Estimates for ideal, clean interfaces

Q: What does ML-estimated r2SCAN+rVV10 give for the Sb2Te(0001)/TaO2(110) interface?
A: The work of separation is 0.7 J/m2.

Q: What does ML-estimated r2SCAN+rVV10 give for the PtIn2(111)/RbF(100) interface (remark: this method failed a lab check: work of separation)?
A: The work of separation is 0.5 J/m2.

Task: estimate the ML-estimated r2SCAN+rVV10 result for the TaO2(110)/NdHg(111) interface.
Answer: work of separation 2.1 J/m2

Task: estimate the ML-estimated r2SCAN+rVV10 result for the BaAg5(0001)/GeSe(100) interface (remark: this method failed a lab check: work of separation).
Answer: work of separation 0.9 J/m2

Task: estimate the ML-estimated r2SCAN+rVV10 result for the BaGeF6(11-20)/RuAl2(001) interface.
Answer: work of separation 0.5 J/m2

Q: What does ML-estimated r2SCAN+rVV10 give for the PdSi(111)–La(001) interface (remark: this method has passed no lab check, and failed one on pairs that react)?
A: The work of separation is 2.9 J/m2.

Q: What does ML-estimated r2SCAN+rVV10 give for I4/mmm TiGa3(112) on Pnma HfSi(210)?
A: The work of separation is 2.8 J/m2.

Q: What does ML-estimated r2SCAN+rVV10 give for the ZrC(100)/V3Sb(100) interface?
A: The work of separation is 3.5 J/m2.